Machine-learned estimates follow: all values approximate what the named method would give, and none is a calculation or measurement. Some random noise has been added.

If you need the impurity-modified work of separation for copper (001) in contact with WC-terminated ζ-Fe2N-structured ditungsten carbide (110) across an interface containing 11.3 atoms/nm² of N (remark: not checked against measurements), ML-estimated DFT-r2SCAN gives about 1.4 J m-2.
The ML-estimated DFT-r2SCAN result for the bulk-to-interface transfer energy (dopant energy at the best interface site minus that in the semiconductor) of Hf at an interstitial site where nickel triphosphide meets silicon (110) (remark: an idealized interface) is -3.1 eV.
Modelling Li on Be's site next to interstitial Cu in wurtzite BeO (P63mc) with ML-estimated DFT-HSE06, one finds that the binding energy (positive if they attract) (between neutral defects) is 8.0 eV.
For the binding energy of the complex (neutral pair from neutral constituents, > 0 is attractive) of Ta on Si's site next to interstitial vanadium in diamond cubic Si (Fd-3m), ML-estimated DFT-HSE06 yields about 1.87 eV.
In the case of the Cu_i defect at the buried interface of strontium (fcc)-covered silicon (110) (remark: an idealized interface), the interfacial segregation energy (energy at the preferred interface site, taking the semiconductor interior as zero) from ML-estimated DFT-r2SCAN is -1.9 eV.
In the ML-estimated r²SCAN+rVV10 description of tin (100) deposited over 1 ML of O on silica (111) (α-cristobalite type) (remark: this method failed a lab check: a work of adhesion's change between two substrates), the interfacial work of separation (both surfaces relaxed, impurity retained by the one that binds it more strongly) is 0.52 J m-2.
Result for diamond cubic Si containing an interstitial Mn atom attached to the vacancy-dopant cluster Sn2V (remark: all defects neutral), ML-estimated DFT-HSE06 level, stepwise interstitial binding energy: 2.4 eV.
[ML-estimated DFT-r2SCAN] The interface segregation energy (referenced to the dopant inside the semiconductor, negative if the best interface site attracts it) for Be on the Si sublattice at the boundary between silicon (110) and a film of calcium (remark: an idealized interface) is -1.5 eV.
